SrBS2N3O16 (Cc); ML-r2SCAN meta-GGA; highest figure of merit for piezoelectric energy harvesting: 0.57 GPa
SrPtTeO6 (P312); ML-r2SCAN meta-GGA; highest figure of merit for piezoelectric energy harvesting: 1.69 GPa
Cr2GeVS6 (R3); ML-r2SCAN meta-GGA; highest figure of merit for piezoelectric energy harvesting: 0.60 GPa
potassium lanthanum oxide KLaO2 (P2); ML-r2SCAN+U and HSE06; highest figure of merit for piezoelectric energy harvesting: 2.88 GPa
cesium tin phosphide CsSnP (P63mc); ML-r2SCAN+rVV10 and r2SCAN; highest figure of merit for piezoelectric energy harvesting: 0.35 GPa
silver zinc thallium sulfide AgZn2TlS4 (I-42m); ML-r2SCAN meta-GGA; highest figure of merit for piezoelectric energy harvesting: 1.09 GPa
CdBeSi2P4 (I-42m); ML-r2SCAN meta-GGA; highest figure of merit for piezoelectric energy harvesting: 0.10 GPa
CdRb4Sb5O15Cl (P4); ML-r2SCAN meta-GGA; highest figure of merit for piezoelectric energy harvesting: 0.42 GPa